Values estimated by a neural network for known or invented materials

## CuMoTeCl6 (P-31c)
ML-r²SCAN shifted to the HSE06 gap results
lowest photon energy with direct absorption coefficient α_dir ≥ 1 μm⁻¹: 1.79 eV

## GaLa3O6 (Cmc2_1, no. 36)
ML-r²SCAN shifted to the HSE06 gap results
lowest photon energy with direct absorption coefficient α_dir ≥ 1 μm⁻¹: 5.71 eV

## Nb3Na4SbO12 (C2/m, no. 12)
ML-r²SCAN shifted to the HSE06 gap results
lowest photon energy with direct absorption coefficient α_dir ≥ 1 μm⁻¹: 4.66 eV

## Cs3CeY2Ge2MoS13 (C2/m)
ML-r²SCAN+rVV10 shifted to the HSE06 gap results
lowest photon energy with direct absorption coefficient α_dir ≥ 1 μm⁻¹: 1.97 eV